# A fitted model's guesses for materials that may not exist

ML-DFT (r2SCAN) run on Li₃ScP₂ [I-42d], (101) slab finished: surface energy = 0.73 J/m2
ML-DFT (r2SCAN) run on amorphous SiO₂/HfO₂ with a mixed-oxide dipole layer (75% P, 25% Ce) (remark: a learned potential made the glass; this method failed a lab check; the HfO2 is largely crystalline) finished: threshold shift = -0.635 V
ML-r2SCAN+rVV10 with HSE06 band edges run on arsenic monosulfide [Pbcn], N-on-S substitution, growth conditions most conducive to defect formation (remark: further charges may be stable) finished: formation energy with Fermi level in mid gap = 2.28 eV
ML-DFT (r2SCAN) run on LiVCu₂TeO₇ [P1] finished: mean lattice thermal conductivity with one isotope of each element at 300 K by the Boltzmann equation in r2SCAN = 2.12 W/(m K)
ML-hybrid DFT (HSE06) run on Ca₂PO₃N [Pnma] finished: estimated band gap = 5.42 eV
ML-r2SCAN+U and HSE06 run on Ti₃InS₂O₁₁ [P-1] finished: electronic permittivity = 3.82
ML-DFT (r2SCAN) run on Cs₂SnTe₄ [C2/m], (100) slab finished: surface energy = 0.12 J/m2
ML-r2SCAN+rVV10 run on Rb₂RhS₂ [Immm], (001) slab finished: surface energy = 0.38 J/m2
an ML model of the study of adsorption in HSE06+D4 (starting from r2SCAN's structures) run on Sr2RuN2 [I4/mmm], (001) surface finished: adsorption energy of H by HSE06+D4 = -0.45 eV
ML-DFT (r2SCAN) run on Mg2TaO4 [C2221] finished: estimated band gap = 0.83 eV
ML-r2SCAN+rVV10, without spin-orbit coupling, over all directions run on Mg₂SnS₄ [Fd-3m] finished: mean electron mass = 0.223 m_e
ML-DFT (r2SCAN) run on Co₅₆La₃₁B₁₃ metallic glass (remark: a learned potential made the glass; the modulus is about 15% above a fully relaxed glass's) finished: Young's modulus = 57 GPa
ML-r2SCAN+rVV10 run on monolayer Bi2Se3 on Pd(111) finished: unrelaxed work of separation = 1.56 J/m²
ML-DFT (r2SCAN) run on Ga2ZnSe4 [P31m] finished: hole mass = 0.95 m_e
an ML model of the study of adsorption in HSE06 (starting from r2SCAN's structures) run on Y₉Tm₂ZnSi₆Ge₈ [I4/mmm], (107) slab finished: adsorption energy of H by HSE06 = -0.76 eV
ML-r2SCAN+rVV10 run on Mo₁₁RhO₄₈ [P1] finished: energy of formation = -1.57 eV/atom
ML-DFT (r2SCAN) run on TiRuAl₃ [I4mm] finished: bulk modulus = 142 GPa
ML-r2SCAN+rVV10 run on bilayer NiBr₂ (remark: this method failed a lab check) finished: work of separation = 0.220 J/m²
ML-r2SCAN+rVV10 run on Y₃Sc₄GaSb₆ [Fddd] finished: bulk modulus = 70 GPa
ML-DFT (r2SCAN) run on La₆As₂Pd₉RuW [P4/nmm] finished: energy of formation = -0.81 eV/atom
ML-HSE06 on a learned potential's paths run on scandium nitride [Fm-3m], N vacancy hopping, ion charge: -3, path: the easiest finished: migration barrier = 3.34 eV
ML-hybrid DFT (HSE06) run on SrMn2AgHSeCl9 [P21/c] finished: estimated band gap = 3.13 eV
ML-r2SCAN+rVV10 run on amorphous Ge13Nb6As4Se77 (remark: a learned potential made the glass) finished: density = 4.28 g/cm³
ML-hybrid DFT (HSE06) run on Th₂₂H₁₂N₆NiP₄ [P-1] finished: estimated band gap = 0.00 eV
ML-r2SCAN+rVV10 run on Ga₂SiPdPtS₈ [P-1] finished: energy of formation = -0.64 eV/atom
an ML model of a dielectric-dependent hybrid + spin-orbit coupling run on β-Al1.5In0.5O3/β-Al0.5In0.5GaO3 on β-Al1.25In0.5Ga0.25O3(−201) (remark: this method failed a lab check) finished: hole barrier from the first layer into the second = -0.48 eV
ML-r2SCAN+rVV10 with HSE06 band edges run on P4₁2₁2 silica(101) deposited on I-42d copper aluminum disulfide (101), lattice match 3 finished: valence offset (film less substrate) = -3.48 eV
ML-DFT (r2SCAN) run on YFe [Pm-3m], neutral missing Y atom, yttrium-rich environment finished: defect formation energy = 1.92 eV
ML-DFT (r2SCAN) run on Ho₆(BO₃)₅F₃ [P6₃/m] finished: static permittivity = 11.8
ML-DFT (r2SCAN) run on Ca₆NbCoSn₄ [F-43m] finished: hole mass = 2.26 m_e
ML-r2SCAN+U run on MnTc3(SO4)6 [P1] (remark: without LO-TO splitting) finished: top optical phonon = 1293 cm-1
ML-r2SCAN, quasi-harmonic to first order run on Ga₄Cu₅W₉Au₆ [P2₁] finished: mean linear thermal expansion at 300 K by r2SCAN = 10.3 10⁻⁶/K